Q: What does ML-HSE06 + spin-orbit coupling give for the Mg0.875Cd0.125S–Mg0.75Zn0.25S heterointerface on a (001) GaAs substrate (remark: this method failed a lab check)?
A: The VBM of Cd0.125Mg0.875S relative to Zn0.25Mg0.75S is -0.13 eV.

Task: estimate the ML-r2SCAN+rVV10 result for ordered Sr0.5Ca0.5Te (F-43m) (absolute temperature 300 K).
Answer: lattice thermal conductivity κl in the absence of isotopic disorder 4.8 W m⁻¹ K⁻¹

Task: estimate the ML-evGW0 result for Ag2O4SnZn (I-4).
Answer: predicted bandgap energy 1.24 eV

Task: estimate the ML-PBEsol + spin-orbit coupling result for CHfInNb (P-3m1).
Answer: intrinsic resistivity at 300 K 25.3 μΩ-cm

Q: What does ML-HSE06 + spin-orbit coupling give for the GaSb0.625P0.375–InP heterointerface on a (001) InAs substrate (remark: this method failed a lab check)?
A: The VBM of GaP0.375Sb0.625 relative to InP is 0.72 eV.

Q: What does ML-r2SCAN give for Be2CuNa2P2Sb (P63/mmc)?
A: The shear elastic modulus is 33.9 GPa.

Q: What does ML-r2SCAN+rVV10 give for Se4Ta (P1)?
A: The shear elastic modulus is 15.0 GPa.

Q: What does ML-HSE06 give for the (01-1) surface of Rb3BSb2 (P-1) (from the bulk band edges)?
A: The E_vac − E_VBM is 3.07 eV.

Task: estimate the ML-r2SCAN on a learned potential's paths result for migration of the Lu vacancy in lutetium titanate (P21/c) (ion charge: 3, path: the easiest).
Answer: migration energy ΔEm 1.90 eV

Task: estimate the ML-r2SCAN+rVV10 result for CaMoO4(001) on a Co3O4(100) substrate (remark: this method failed a lab check).
Answer: work of separation 2.01 J/m2

Task: estimate the ML-r2SCAN+rVV10 with HSE06 band edges result for Ta(110) on top of Mg-terminated KMgF3(001).
Answer: n-SBH 3.54 eV

Q: What does an ML model of a learned potential give for amorphous Ga77Sc23 oxynitride with 35% N?
A: The mass per unit volume is 4.32 g/cm3.

Q: What does ML-r2SCAN give for O5Sr2Y2 (P-1)?
A: The formation energy is -3.45 eV atom⁻¹.

Task: estimate the ML-r2SCAN+rVV10 result for the (010) surface of CrGa (Cmcm).
Answer: γ_surf 1.46 J/m2

Q: What does ML-r2SCAN+U give for Na2O6PtSn2 (C2/m)?
A: The formation energy is -1.65 eV atom⁻¹.

Task: estimate the ML-HSE06 result for the (-121) surface of Sr3(BO3)2 (P-1) (from the bulk band edges).
Answer: E_vac − E_VBM 5.66 eV

Task: estimate the ML-HSE06 result for the (010) BMnO5Y surface (C2/c) (from the bulk band edges).
Answer: E_vac − E_VBM 7.94 eV

Task: estimate the ML-r2SCAN+rVV10 with HSE06 band edges result for Pb(111) on top of corundum-type In2O3(11−20).
Answer: n-SBH -0.61 eV

Q: What does ML-r2SCAN give for the neutral point defect V_Sr in O12Sr5W3 (P-62m) (Sr-rich conditions)?
A: The E_f is 3.14 eV.

Task: estimate the ML-r2SCAN, quasi-harmonic to first order result for Al3CuSc2 (P-4m2).
Answer: r²SCAN orientation-averaged coefficient of linear thermal expansion at 300 K 12.1 ×10⁻⁶ K⁻¹

Q: What does ML-r2SCAN+rVV10 give for Na3CaSr2BiAs2 (Amm2)?
A: The CBM effective mass is 0.193 m0.

Task: estimate the ML-r2SCAN+U result for Ga2P3O6 (Pma2).
Answer: B0 33.6 GPa

Task: estimate the ML-HSE06 result for lanthanum gallate (R-3).
Answer: ε_inf 4.08

Q: What does ML-r2SCAN give for IrMo2Ta3 (P4/mmm)?
A: The formation energy is -0.35 eV atom⁻¹.

Task: estimate the ML-r2SCAN+rVV10 on a learned potential's paths result for Al migration by the vacancy mechanism in InAl3As4 (P-43m) (charge: 3, path: the easiest).
Answer: migration energy ΔEm 1.88 eV

Q: What does ML-r2SCAN give for Mg at infinite dilution in tungsten (Im-3m)?
A: The enthalpy of solution from the pure element is 1.34 eV.

Task: estimate the ML-r2SCAN result for the (310) Au4Zn surface (P4/m).
Answer: γ_surf 0.93 J/m2

Task: estimate the ML-r2SCAN result for a-SiO2/a-HfO2 (oxide layer: 50% V + 50% Dy) (remark: a learned potential made the glass; this method failed a lab check; the HfO2 is largely crystalline).
Answer: threshold voltage shift -0.221 V

Q: What does ML-r2SCAN with HSE06 band edges give for Hf2Au on Si(110), with segregated Sb (remark: this method failed a lab check)?
A: The n-SBH is 0.25 eV.

Q: What does ML-r2SCAN give for a-SiO2/a-HfO2 (oxide layer: 75% In + 25% Th) (remark: a learned potential made the glass; this method failed a lab check; the HfO2 is largely crystalline)?
A: The threshold voltage shift is -0.157 V.

Task: estimate the ML-r2SCAN with hybrid band edges result for the Dy0.7La0.3O1.5/Si insulator-semiconductor interface (remark: a learned potential made the glass; this method failed a lab check; 4f levels left out).
Answer: CBM of Dy0.7La0.3O1.5 relative to Si 1.62 eV

Q: What does ML-r2SCAN give for a film of WGe2 on AlAs(110)?
A: The interface energy per unit area is 1.40 J/m2.